Estimates, from a fitted model

# ML-estimated band-gap energy [eV]; ML-estimated highest optical phonon frequency [cm⁻¹]; ML-estimated bulk modulus [GPa]; ML-estimated enthalpy of formation ΔH_f [eV/at.]
Al0.85Ga0.15Br3: 4.93 450 8.1 -1.3
EuTmCuS3: 1.94 290 60 -1.9
LiGa0.24In0.76Te2: 1.77 340 28.8 -0.70
Se4TiTl4: 1.36 290 22.0 -0.65
SrAl0.35Ga0.65SiH (P3m1, No. 156): 0.65 1200 50 -0.43
K2La2Zr3O10: 4.88 770 116 -3.5
Ca2.85Sr0.15CoRhO6: 0.81 640 136 -2.3
CaSe1.2C4.8: 3.03 1800 54 -0.18